Surrogate-model predictions

Cu2SnTe3(010) [Imm2] on LaLuO3(001) [Pnma] by ML-estimated r2SCAN+rVV10 (remark: this method failed a lab check: work of separation) -> work of separation W_sep 1 J/m^2
P63/mmc Ti2AlN(10-10) on P6/mmm BaAg5(10-10) by ML-estimated r2SCAN+rVV10 -> work of separation W_sep 1.5 J/m^2
Fm-3m ScB12(110) on I-42d CuAlS2(110) by ML-estimated r2SCAN+rVV10 (remark: this method failed a lab check: work of separation) -> work of separation W_sep 2 J/m^2
MoO2(101) [P42/mnm] on MoSe2(0001) [P63/mmc] by ML-estimated r2SCAN+rVV10 (remark: this method failed a lab check: work of separation) -> work of separation W_sep 0.7 J/m^2